Within ML-r2SCAN+U, Na₃CaFeO₄ (space group P1̄, triclinic) is found to have a bulk elastic modulus of 70 GPa.

Within ML-r2SCAN, Th₂GaAg₂Sb₂Ir₂Au₄ (space group P1̄, triclinic) is found to have a bulk elastic modulus of 119 GPa.

SrIr₂Si₂ (space group Fddd, orthorhombic) was studied in ML-r2SCAN, where its bulk elastic modulus equals 136 GPa.

Within ML-r2SCAN, Ta₅V₃Ga₂AsC₁₀ (space group C2, monoclinic) is found to have a bulk elastic modulus of 257 GPa.